Surrogate-model predictions

crystal	functional	remark	work of separation [J/m²]
Cs (100)/Ta (110) interface	ML-r2SCAN+rVV10	-	0.9
ZrTe (10-10)/RbGeI₃ (110) interface	ML-r2SCAN+rVV10	this method failed a lab check: work of separation	0.19
Fm-3m K2SiF6(111) on P63mc AlN(11-20)	ML-r2SCAN+rVV10	-	0.45
Pd (100)/hexagonal La (0001) interface	ML-r2SCAN+rVV10	-	4.28
Fm-3m Rh(111) on F-43m NiMnSb(100)	ML-r2SCAN+rVV10	-	3.91
Pd (100)/PtSe₂ (0001) interface	ML-r2SCAN+rVV10	-	1.81
Co₂Si (001)/t-ZrO₂ (101) interface	ML-r2SCAN+rVV10	this method failed a lab check: work of separation	1.25
P63/mmc Pm(0001) on F-43m TiPtSn(110)	ML-r2SCAN+rVV10	this method failed a lab check: work of separation	2.91
CuCrO₂ (1-102)/BaSe (100) interface	ML-r2SCAN+rVV10	-	0.66
F-43m CdS(100) on P4mm BaTiO3(100)	ML-r2SCAN+rVV10	-	1.06
zinc-blende BN (110)/BaF₂ (110) interface	ML-r2SCAN+rVV10	-	0.8
Ir (111) coating on TaN-terminated Ta₂N (−12−11) (ε-Fe2N structure)	ML-r2SCAN+rVV10	this method has passed no lab check, and failed one on pairs that react	5.24
Ag(111) on NbSi2(0001) (C40 structure)	ML-r2SCAN+rVV10	this method has passed no lab check, and failed one on pairs that react	2.25
Hf (0001) coating on MgB₂ (10−11) (aluminium diboride structure)	ML-r2SCAN+rVV10	this method has passed no lab check, and failed one on pairs that react	4.09
IrGe₄ (10-11)/YH₂ (111) interface	ML-r2SCAN+rVV10	-	1.87
Pb (111) coating on LiYF₄ (112) (scheelite structure)	ML-r2SCAN+rVV10	this method failed a lab check: a work of adhesion's change between two substrates	0.26
Ni (111)/CaS (100) interface	ML-r2SCAN+rVV10	this method failed a lab check: work of separation	1.19
Mg (0001) coating on Ti-terminated Ti₅Si₃ (0001) (Mn5Si3 structure)	ML-r2SCAN+rVV10	this method has passed no lab check, and failed one on pairs that react	1.81
Cr₃C (011)/CuAu (110) interface	ML-r2SCAN+rVV10	-	3.75
CaAg (001)/KTaO₃ (110) interface	ML-r2SCAN+rVV10	this method failed a lab check: work of separation	1.57
AlN (0001)A/ZnO (0001)B interface	ML-r2SCAN+rVV10	-	4.56
ScS (100)/Rb₃AuO (110) interface	ML-r2SCAN+rVV10	this method failed a lab check: work of separation	0.81
Ta₂C (0001)/Co₂B (110) interface	ML-r2SCAN+rVV10	-	5.45
CuAu (101) coating on Nb₂O₅ (111) (B-type pentoxide structure)	ML-r2SCAN+rVV10	this method failed a lab check: a work of adhesion's change between two substrates	0.7